{"formula": "amorphous (Si0.47Te0.44Ti0.09)O2", "xc": "ML-r²SCAN+rVV10", "remark": "a learned potential made the glass", "mass density [g/cc]": 4.0}
{"formula": "amorphous Se-Sb-Sn (11 at.% Sb and 3 at.% Sn, balance Se)", "xc": "ML-r²SCAN+rVV10", "remark": "a learned potential made the glass", "mass density [g/cc]": 4.6}
{"formula": "amorphous Ga40.9Zr3.1O33.1N23", "xc": "ML-r²SCAN+rVV10", "remark": "a learned potential made the glass", "mass density [g/cc]": 5.3}
{"formula": "amorphous Ga-Ge-Se-Te (27 at.% Ge, 26 at.% Se and 7 at.% Te, balance Ga)", "xc": "ML-r²SCAN+rVV10", "remark": "a learned potential made the glass", "mass density [g/cc]": 5.1}
{"formula": "amorphous Te-Ge-S (32 at.% Ge and 31 at.% S, balance Te)", "xc": "ML-r²SCAN+rVV10", "remark": "a learned potential made the glass", "mass density [g/cc]": 4.4}
{"formula": "amorphous Ga-Se-S-Si (18 at.% Se, 8 at.% S and 4 at.% Si, balance Ga)", "xc": "ML-r²SCAN+rVV10", "remark": "a learned potential made the glass", "mass density [g/cc]": 5.0}
{"formula": "amorphous indium zinc tungsten gallium oxide (In0.49Zn0.21W0.19Ga0.11O1.68)", "xc": "ML-r²SCAN+rVV10", "remark": "a learned potential made the glass", "mass density [g/cc]": 6.6}
{"formula": "amorphous lead germanium oxide (Pb0.64Ge0.36O1.36)", "xc": "ML-r²SCAN+rVV10", "remark": "a learned potential made the glass", "mass density [g/cc]": 7.1}
{"formula": "amorphous Te-Sn-Ge-In (18 at.% Sn, 6 at.% Ge and 5 at.% In, balance Te)", "xc": "ML-r²SCAN+rVV10", "remark": "a learned potential made the glass", "mass density [g/cc]": 5.9}
{"formula": "amorphous Si20.8B9.8Al5.8O60.3N3.2", "xc": "ML-r²SCAN+rVV10", "remark": "a learned potential made the glass", "mass density [g/cc]": 2.2}
{"formula": "amorphous Zr27.8La12.5O30.5N29.3", "xc": "ML-r²SCAN+rVV10", "remark": "a learned potential made the glass", "mass density [g/cc]": 5.7}
{"formula": "amorphous Pb58Ta42 oxide", "xc": "ML-r²SCAN+rVV10", "remark": "a learned potential made the glass", "mass density [g/cc]": 8.2}
{"formula": "amorphous sodium aluminum zirconium oxide (Na0.43Al0.42Zr0.15O1.145)", "xc": "ML-r²SCAN+rVV10", "remark": "a learned potential made the glass", "mass density [g/cc]": 3.1}
{"formula": "amorphous Fe-Hf-Mo (35 at.% Hf and 8 at.% Mo, balance Fe)", "xc": "ML-DFT (r2SCAN)", "remark": "a learned potential made the glass", "mass density [g/cc]": 11.1}
{"formula": "amorphous Hf32.2Al5.2O43.2N19.4", "xc": "ML-r²SCAN+rVV10", "remark": "a learned potential made the glass", "mass density [g/cc]": 9.2}
{"formula": "amorphous calcium gallium oxide (Ca0.61Ga0.39O1.195)", "xc": "ML-r²SCAN+rVV10", "remark": "a learned potential made the glass", "mass density [g/cc]": 3.8}
{"formula": "amorphous Hf49Y27Al24 oxide", "xc": "ML-r²SCAN+rVV10", "remark": "a learned potential made the glass", "mass density [g/cc]": 7.1}
{"formula": "amorphous Pb31Se69", "xc": "ML-r²SCAN+rVV10", "remark": "a learned potential made the glass", "mass density [g/cc]": 6.2}
{"formula": "amorphous Si30.6Al9.1O30.7N29.5", "xc": "ML-r²SCAN+rVV10", "remark": "a learned potential made the glass", "mass density [g/cc]": 2.8}
{"formula": "amorphous Ge35S22Te22Se21", "xc": "ML-r²SCAN+rVV10", "remark": "a learned potential made the glass", "mass density [g/cc]": 4.3}
{"formula": "amorphous Te-Se-S-Ge (32 at.% Se, 16 at.% S and 14 at.% Ge, balance Te)", "xc": "ML-r²SCAN+rVV10", "remark": "a learned potential made the glass", "mass density [g/cc]": 4.6}
{"formula": "amorphous Bi-Sn-O (cation ratio Bi:Sn = 86:14)", "xc": "ML-r²SCAN+rVV10", "remark": "a learned potential made the glass", "mass density [g/cc]": 8.1}
{"formula": "amorphous S-Te-Ge (28 at.% Te and 16 at.% Ge, balance S)", "xc": "ML-r²SCAN+rVV10", "remark": "a learned potential made the glass", "mass density [g/cc]": 3.6}
{"formula": "amorphous S-Sb-Ge-Se (14 at.% Sb, 13 at.% Ge and 13 at.% Se, balance S)", "xc": "ML-r²SCAN+rVV10", "remark": "a learned potential made the glass", "mass density [g/cc]": 3.3}